These calculated values have been blurred a little, so none is exact

Compound & Symmetry & System & Method & Remark & Result \\
\hline
zinc-blende gallium(III) phosphide & - & O_P–O_P complex & approximate hybrid DFT (HSE06) & the host may rearrange around O_P–O_P(0) & E_c − ε(0/2+) 1.81 eV \\
2H-aluminum nitride & - & Ga_Al–C_N complex & approximate hybrid DFT (HSE06) & - & E_c − ε(-/0) 4.04 eV \\
CaF2 & Fm-3m & O on F's site next to a vacancy of F & approximate hybrid DFT (HSE06) & - & E_c − ε(-/0) 0.9 eV \\
alpha-Al2O3 & R-3c & C on O's site next to Zr on Al's site & approximate hybrid DFT (HSE06) & - & E_c − ε(-/0) 3.74 eV \\